Surrogate-model predictions

Compound & Method & Remark & Result \\
\hline
NiSi(011) [Pnma]/LaZn(110) [Pm$\bar{3}$m] interface & ML-estimated r2SCAN+rVV10 & - & ideal work of separation (W$_{sep}$) 3.1 J/m² \\
Ba$_3$SiO$_5$(001) [I4/mcm]/SiO$_2$(001) [I$\bar{4}$2d] interface & ML-estimated r2SCAN+rVV10 & - & ideal work of separation (W$_{sep}$) 2.76 J/m² \\
NiAl(110) on Mo-ended Mo3Si(110) (A15 structure) & ML-estimated r2SCAN+rVV10 & this method has passed no lab check, and failed one on pairs that react & separation work 4.17 J/m² \\
FeCo(110) [Pm$\bar{3}$m]/BAs(110) [F$\bar{4}$3m] interface & ML-estimated r2SCAN+rVV10 & this method failed a lab check: work of separation & ideal work of separation (W$_{sep}$) 2.99 J/m² \\